Machine-learning estimates for possibly hypothetical materials:

Task: estimate the ML-r²SCAN result for ZrNi3In2 intermetallic (space group Immm, orthorhombic).
Answer: colour CIELAB (L*) 75.6

Q: What does ML-r²SCAN give for Rh3Zn3Ni intermetallic (space group R-3m, rhombohedral)?
A: The colour CIELAB (L*) is 81.2.

Q: What does ML-r²SCAN give for Ce16Mg3Ga12Ir intermetallic (space group Pmn21, orthorhombic)?
A: The colour CIELAB (L*) is 79.8.

Task: estimate the ML-r²SCAN result for LaMgSn intermetallic (space group I4/mmm, tetragonal).
Answer: colour CIELAB (L*) 73.6

Q: What does ML-r²SCAN give for Mg6AgY intermetallic (space group P-6m2, hexagonal)?
A: The colour CIELAB (L*) is 88.4.

Task: estimate the ML-r²SCAN result for the zirconium magnesium silicide Zr2MgSi3 (space group Fmmm, orthorhombic).
Answer: colour CIELAB (L*) 76.8

Task: estimate the ML-r²SCAN result for VNi5 intermetallic (space group P2/m, monoclinic).
Answer: colour CIELAB (L*) 86.5

Task: estimate the ML-r²SCAN result for Ba2PdAg3 intermetallic (space group Fmmm, orthorhombic).
Answer: colour CIELAB (L*) 74.2

Task: estimate the ML-r²SCAN result for ordered Ca0.5Sr0.5Ag (space group Amm2, orthorhombic).
Answer: colour CIELAB (L*) 84.6

Task: estimate the ML-r²SCAN result for Sr4TaGa3 intermetallic (space group Pmm2, orthorhombic).
Answer: colour CIELAB (L*) 73.4

Task: estimate the ML-r²SCAN result for La2RuZn6 intermetallic (space group C2/m, monoclinic).
Answer: colour CIELAB (L*) 80.5

Task: estimate the ML-r²SCAN result for Sr2CuZn4Ni3 (space group P-4m2).
Answer: colour CIELAB (L*) 82.8

Task: estimate the ML-r²SCAN result for Sr2LaIr intermetallic (space group P3m1, trigonal).
Answer: colour CIELAB (L*) 70.3

Q: What does ML-r²SCAN give for the ruthenium germanide Ru3Ge (space group Pm-3m, cubic)?
A: The colour CIELAB (L*) is 85.9.

Task: estimate the ML-r²SCAN result for Y3GaPt8 (space group R-3m).
Answer: colour CIELAB (L*) 80.7

Task: estimate the ML-r²SCAN result for Ag2Au3Al intermetallic (space group Cmmm, orthorhombic).
Answer: colour CIELAB (L*) 89.4